Estimated by a model fitted to DFT

Cmcm CaPtO3(110) on R-3m Bi2Se3(0001) | estimated r2SCAN+rVV10 | work of separation: 0.44 J/m2